Rough figures, taken from calculations and perturbed at random

| Compound | Symmetry | System | Functional | Remark | Result |
|---|---|---|---|---|---|
| Al2O3 | C2/m | In migration by the interstitial mechanism, θ-phase, charge +3 | approximate HSE | The r2SCAN search in the smaller supercell gave a path whose top lies 0.5 eV above this path's highest saddle in that same cell; In r2SCAN a form with the displaced host atom further from the guest, or the host further rearranged, lies up to 0.5 eV below the lowest compact form; The r2SCAN search in 100 sites also met a path whose top is at only about 0.8 eV | migration energy along [0 1 0] 1.15 eV |
| monoclinic HfO2 | - | interstitial Ru diffusion, +1 charge state, unpaired electrons: 1 | approximate HSE | - | ΔE_m for migration in the (1 0 0) plane 3.87 eV |
| cubic In2O3 | - | (Mg_In–Sn_In) defect complex | approximate HSE | - | E_bind for Fermi energy at the conduction band edge (isolated defects minus complex) 0.76 eV |
| wurtzite GaN | P63mc, hexagonal | (As_N–Fe_Ga) defect complex | approximate HSE | - | (+/0) charge transition level above the VBM 0.98 eV |
| wurtzite AlN | P63mc, hexagonal | (O_N–V_Al) defect complex | approximate HSE | v_Al can rearrange into a lower defect | E_bind for Fermi energy at the valence band edge (isolated defects minus complex) 0.31 eV |
| tetragonal rutile SnO2 | - | Zn_Sn | approximate HSE | - | (0/−) charge transition level above the VBM 0.94 eV |
| c-BN | - | (C_N–O_N) defect complex | approximate HSE | at or just beyond a band edge in HSE06 | (0/2−) charge transition level above the VBM 5.95 eV |
| cubic GaAs | - | (Se_As–H_i) defect complex | approximate HSE | - | E_bind for (Se_As–H_i)[2+] from Se_As[+] + H_i[+] (isolated defects minus complex) -0.68 eV |
| 4H-SiC | - | (Be_Si–P_Si) defect complex | approximate HSE | - | (0/−) charge transition level above the VBM 0.79 eV |
| β-Si3N4 | - | (Ti_Si–V_N) defect complex | approximate HSE | - | (2−/3−) charge transition level below the CBM 0.42 eV |
| hexagonal La2O3 | P-3m1 | Hf on La's site next to Si on La's site | approximate HSE | the host may rearrange around Hf_La–Si_La(0); a level of Hf_La(0) may be missing | E_bind for neutral pair from neutral constituents (isolated defects minus complex) 0.89 eV |
| diamond cubic Si | - | (S_Si–V_Si) defect complex | approximate HSE | at or just beyond a band edge in HSE06 | (2+/+) charge transition level above the VBM 0.17 eV |